Estimates, from a fitted model

Columns: ML-estimated formation energy [eV/atom]; ML-estimated compression modulus [gigapascals]
La2Lu -0.06, 33.4
NiRh3 0.00, 243
ordered Ba0.5Sr0.5H2 -0.63, 33.5
BiAs3O9 -1.38, 74
Cs6Co2O5 (C2/m) -1.39, 28.6
VGaO4 (P2/c) -2.28, 197
Bi2SnO4 (R-3m) -1.42, 81
Rb2ZnI4 (rubidium tetraiodozincate) -1.34, 10.2
Pr2H5 -0.66, 71
Ca2Cu8Si3O16 -1.93, 111
RbBi2Se2I3 -0.65, 18.9
TmAs2 -1.01, 82
Mg3Ni2 -0.13, 75
CsAuCl4 (cesium tetrachloroaurate(III)) (C2/c) -1.09, 11.8
BaRe2O8 (barium perrhenate) -2.05, 29.5
Gd4Cu0.95Mg1.05 (F-43m) -0.16, 41.7